# Neural-network predictions for possibly hypothetical materials (not first-principles results)

C$_9$H$_{11}$N$_3$O$_2$ [P$\bar{1}$, #2] was studied in ML-r2SCAN+rVV10, where its modulus of rigidity (G) equals 6 GPa.

Within ML-r²SCAN, As1 C2 Cu4 Sr1 [P1, #1] is found to have an estimated energy gap of 0.0 eV.

Within ML-HSE06+D3, B2 Ge1 Ni1 O6 [R$\bar{3}$, #148] is found to have a ΔH$_f$ of -2.1 eV/atom.

Within ML-r2SCAN+rVV10, C$_5$H$_8$Cu$_2$N$_4$ [Pna2$_1$, #33] is found to have a modulus of rigidity (G) of 8 GPa.

largely disordered NbPt/a-ZrO$_2$ was studied in ML-r²SCAN (remark: a learned potential made the glass), where its work of separation W$_{sep}$ without relaxation equals 3.8 J m-2.

Within ML-r²SCAN, Na2Mg2Al(PO4)3 [Iba2] is found to have a static relative permittivity of 8.

Within ML-r²SCAN, crystalline W$_3$AlN$_4$/a-Al$_2$O$_3$, with 4.5 interfacial O atoms per nm² (remark: a learned potential made the glass; this method failed a lab check) is found to have a WF_eff of 4.7 eV.

Within ML-r²SCAN, Cu5 Si2 [P$\bar{3}$, #147] is found to have an estimated energy gap of 0.0 eV.

Within ML-r²SCAN, RbLiZrS3 [P21/m] is found to have a hole effective mass of 1.3 m0.

Within ML-HSE06+SOC, the InSb$_{0.4375}$P$_{0.5625}$/Al$_{0.1875}$In$_{0.8125}$As heterojunction on a (001) GaSb substrate (remark: this method failed a lab check) is found to have a conduction band offset E$_c$(second layer) − E$_c$(first layer) of -0.2 eV.

glassy Si$_{0.64}$W$_{0.27}$B$_{0.09}$O$_{2.225}$ was studied in ML-r²SCAN (remark: a learned potential made the glass), where its static relative permittivity ε$_r$ equals 5.1.

Within ML-r2SCAN+rVV10, the single-layer MoSe$_2$/TaS$_2$ interface is found to have an ideal work of separation (unrelaxed) of 0.4 J m-2.